Estimates, from a fitted model

Columns: ML-estimated volume per atom [Å³]; ML-estimated coefficient of thermal conductivity [W/(m K)]; ML-estimated heat of formation [eV/at.]; ML-estimated Vickers hardness [GPa]; ML-estimated Debye θ [K]
Al8SbN7, 12.19 15.4 -1.36 14 724
HfSrSi3S9, 23.1 0.95 -1.25 3.1 272
Sc3Ni3Bi2P, 17.96 4.53 -0.89 6.0 343
Cs7W8V2ClO32, 17.28 1.15 -2.33 3.9 247
AgH2IO5, 11.88 1.32 -0.49 1.7 236
KPSeO6, 13.81 2.62 -1.76 2.9 373
HfPdS3, 20.1 5.6 -1.19 3.1 231
LiMnH2CSO6, 10.87 1.47 -1.63 2.0 398
Bi2ZnH2Te2O11, 12.03 1.24 -1.27 4.6 331
InRbO2, 15.44 4.19 -1.82 3.7 358
MnLiBaLa3O8, 13.47 1.59 -3.15 7.0 383
Na2CaH4 (I4/mmm), 13.92 4.65 -0.41 1.4 509
Zn5La2Ge, 20.9 9.1 -0.51 4.4 296
SrIn, 33.9 17.4 -0.50 0.8 189
CaCuSiRb2O5, 16.12 2.12 -2.40 5.1 335
Zn2LaLi, 21.4 16.5 -0.29 2.1 244
Au5Sc2F21 (P-1), 14.64 1.29 -1.93 2.2 183
Ni7K4O24P6, 12.18 4.13 -2.17 5.9 498
C5Fe2H8NO8P (P-1), 10.26 1.83 -0.91 2.6 365
ZnRbC3O3N3, 15.98 1.78 -0.82 2.6 246
YNd4SbSe9, 25.4 0.60 -1.79 2.6 237
SbH10C3Cl (Pnma), 11.88 2.04 -0.15 1.1 214
Nd3NaGeO7, 14.07 1.65 -3.14 8 409
Ce0.1Sr0.9Ge (Cmcm), 28.3 1.30 -0.71 3.4 259
TiVSb3.99In0.01, 21.0 1.90 -0.34 3.9 281
V3YH6O9, 8.85 2.96 -2.06 7.2 539
CrInS3, 19.48 2.02 -0.82 3.6 288
FeDy2SrO5, 13.29 1.91 -3.18 7.5 389
Ag3NdSb2O8 (Cc), 13.74 1.24 -1.59 5.0 322
Mg0.2Ni0.2Co0.2Cu0.04K0.16Zn0.2O, 12.03 3.69 -1.78 7.2 421
Mo3Li15C3S4O3, 12.89 3.05 -1.11 3.4 427
CuIn0.7Al0.3Te2, 28.8 2.51 -0.37 2.1 203